Approximate values: calculated results with some random noise added.

Result for O-site C (C_O) in corundum (Al2O3), approximate HSE06 hybrid DFT level, metastable transition level below conduction band (+2/+1): about 5.2 eV.
Modelling β-Al0.5In0.25Ga1.25O3/β-AlIn0.25Ga0.75O3 on β-AlIn0.25Ga0.75O3(010) with approximate dielectric-dependent hybrid + SOC, one finds that the electron barrier from the first layer into the second is 0.49 eV.
Within approximate HSE06 hybrid DFT, the migration barrier (in all three dimensions) for S_i migration in zinc-blende BAs (charge state 0) comes to about 1.62 eV.
When AgMg(110) on Ti2N(111) (anti-rutile structure) is treated with approximate r²SCAN+rVV10, the work of separation is 2.3 J/m².
We consider a Ge–Mg defect pair (Ge_Al–Mg_Al) in alpha-Al2O3 (R-3c), for which the approximate HSE06 hybrid DFT metastable transition level below conduction band (-1/-2) is about 2.79 eV.
The approximate r2SCAN meta-GGA number for the transition level above valence band (+4/+3) of C on O's site next to Ga on Al's site in alpha-Al2O3 (R-3c) (remark: C_O–Ga_Al(+4) may not be converged) is about 1.3 eV.
Next is Sn_i migration in In1 P1 (charge state 0), where approximate r2SCAN meta-GGA puts the migration barrier (in all three dimensions) at about 0.8 eV.
